# Learned estimates of DFT results for known or invented materials

monoclinic TaBi₂Se₅ (P2/c) | ML-r2SCAN+rVV10 | cell volume per atom: 26.9 Å³/atom
monoclinic Ca₅GeP₂(110) surface (C2/c), from the bulk band edges | ML-r2SCAN+rVV10 | electron affinity: 2.22 eV
orthorhombic Al₂SrGeO₃N₂ (P2₁2₁2₁) | ML-r²SCAN | refractive index n: 1.85
Ra3MgTa2O9 (P-3m1) | ML-r2SCAN+U | density of states effective mass of holes: 5.6 m_e